ML-r2SCAN+rVV10 gives EuCu2Ni5Ge5 [I4mm] a bulk modulus of 132 GPa.